# Estimates from a network trained on simulations for real and hypothetical materials

| compound | space group | system | functional | remark | result |
|---|---|---|---|---|---|
| amorphous Si78Fe22 oxynitride with 50% N | - | - | ML-r2SCAN+rVV10 | a learned potential made the glass | energy of formation ΔEf -1.79 eV atom⁻¹ |
| cubic BAs(111)B grown on rhombohedral Bi2Se3(0001) | - | - | ML-r2SCAN+rVV10 with HSE06 band edges | - | VBO (film − the substrate) 0.74 eV |
| palladium | Fm-3m | dilute Mg solute | ML-DFT-r2SCAN | - | impurity solution energy relative to its pure element -2.21 eV |
| barium zincate | I-42d | migration of the barium vacancy, ion charge: 3, path: the easiest | ML-HSE06 on a learned potential's paths | - | migration barrier Em 1.38 eV |
| Si3La on amorphous Al2O3 | - | - | ML-DFT-r2SCAN | a learned potential made the glass; this method failed a lab check | WF_eff 3.54 eV |
| β-Al0.25In0.5Ga1.25O3–β-Al1.25In0.5Ga0.25O3 heterointerface (substrate: β-Ga2O3(001)) | - | - | an ML model of a dielectric-dependent hybrid+SOC | this method failed a lab check | CBO (second layer − the first layer) 0.63 eV |
| ZnCo5Al2B2 | P4/mbm | - | ML-DFT-r2SCAN | - | Drude plasma energy ħΩ_p 2.72 eV |
| GaSiSn6Ir2 | I4mm | - | ML-DFT-r2SCAN | - | Drude plasma energy ħΩ_p 3.20 eV |
| TaCo3 | P-6m2 | Co and Ta on each other's sites, charge: 0 | ML-DFT-r2SCAN | - | antisite pair formation energy (nearby sites) 0.37 eV |
| Ru3Cu3Fe2Sc18 | C2/c | - | ML-DFT-r2SCAN | - | modulus of rigidity (G) 29.8 GPa |
| VCu2CsTe4 | Ama2 | (010) slab | ML-r2SCAN+rVV10 | - | ionisation energy 3.84 eV |
| a-W19Si16.9O10.9N53.2 | - | - | ML-r2SCAN with HSE06's shift | a learned potential made the glass; this method failed a lab check | estimated Tauc gap 3.03 eV |
| LaRh2/CdTe(110) contact | - | - | ML-r2SCAN with HSE06 band edges | this method failed a lab check | barrier height ΦBn -0.08 eV |
| MoAl22Sc18Zr7 | Cmmm | - | ML-DFT-r2SCAN | - | estimated electronic band gap 0.00 eV |
| KTa0.25Nb0.75O3/K0.5Ag0.5Nb0.5Sb0.5O3 on K0.5Ag0.5Ta0.75Sb0.25O3(001) | - | - | an ML model of a dielectric-dependent hybrid+SOC | this method failed a lab check | VBO (first layer − the second layer) 0.02 eV |
| RuNb3Ti2 | P63/mmc | - | ML-DFT-r2SCAN | - | Drude plasma energy ħΩ_p 3.03 eV |